CaAu2In2 (space group Pnma) was studied in ML-r2SCAN, where its unscreened plasma frequency equals 4.3 eV.
Within ML-r2SCAN, Li3LaGe3Pd17 (space group P6/mmm) is found to have an unscreened plasma frequency of 3.4 eV.
Sr6In3Ga8Sn4Sb3Au6 (space group P-4m2) was studied in ML-r2SCAN, where its unscreened plasma frequency equals 3.9 eV.
Sr3CaCr6InSn3 (space group C2/m) was studied in ML-r2SCAN, where its unscreened plasma frequency equals 1.7 eV.
Within ML-r2SCAN, Y3Fe7Cu2 (space group Cm) is found to have an unscreened plasma frequency of 2.5 eV.
Within ML-r2SCAN+U, CrRhO4 (space group P-3) is found to have an unscreened plasma frequency of 1.5 eV.
YMg12Sc5Ag3Rh3 (space group P4/mmm) was studied in ML-r2SCAN, where its unscreened plasma frequency equals 3.3 eV.
Within ML-r2SCAN, Sc3FeAs3Ir2 (space group I4_1md) is found to have an unscreened plasma frequency of 2.3 eV.
Y2Pt5Cu5 (space group Pmmm) was studied in ML-r2SCAN, where its unscreened plasma frequency equals 4.5 eV.
BaAgGa2 (space group Cmcm) was studied in ML-r2SCAN, where its unscreened plasma frequency equals 4.0 eV.
TaMn4Sn4MoIr2 (space group C2) was studied in ML-r2SCAN, where its unscreened plasma frequency equals 1.9 eV.
HfGeTe (space group P4/nmm) was studied in ML-r2SCAN, where its unscreened plasma frequency ωp from the r²SCAN functional equals 3.7 eV.
YGaAg5GePt8 (space group P4/nmm) was studied in ML-r2SCAN, where its unscreened plasma frequency equals 4.7 eV.
Sr3Fe2Pd10Pt (space group F222) was studied in ML-r2SCAN, where its unscreened plasma frequency equals 2.7 eV.
La3CrFeSi6 (space group Pmn2_1) was studied in ML-r2SCAN, where its unscreened plasma frequency equals 1.5 eV.
Sr3Lu8Ti3Te16 (space group Cmm2) was studied in ML-r2SCAN+rVV10, where its unscreened plasma frequency equals 1.0 eV.
Zr6Tl5As4P3 (space group P6_3/mmc) was studied in ML-r2SCAN, where its unscreened plasma frequency equals 2.6 eV.
Within ML-r2SCAN, AgPtCu (space group P3m1) is found to have an unscreened plasma frequency of 7.2 eV.
Within ML-r2SCAN, Fr5Ge3H (space group I4/mcm) is found to have an unscreened plasma frequency of 0.7 eV.
Sc3PtIn3Sn2 (space group P-62m) was studied in ML-r2SCAN, where its unscreened plasma frequency equals 3.2 eV.
Within ML-r2SCAN, VZn6Al2 (space group P-3m1) is found to have an unscreened plasma frequency of 3.9 eV.
HfTiRhIr (space group F-43m) was studied in ML-r2SCAN, where its unscreened plasma frequency equals 5.4 eV.
Within ML-r2SCAN, La3Zn3Si (space group Imm2) is found to have an unscreened plasma frequency of 2.3 eV.
Ag8GaAl2 (space group P2_1/m) was studied in ML-r2SCAN, where its unscreened plasma frequency equals 6.3 eV.